## Ga2Ni3Ru (space group R-3m)
ML-r2SCAN results
resistivity times mean free path: 11.4 ×10⁻¹⁶ Ω m²

## Nb6RbSe8 (space group P-3)
ML-r2SCAN+rVV10 results
resistivity times mean free path: 60.6 ×10⁻¹⁶ Ω m²